Estimated by a model fitted to DFT

ML-r2SCAN run on TiO2 [P42/mnm], P migration by the interstitial mechanism, rutile, charge +3 finished: rate-limiting migration barrier = 1.24 eV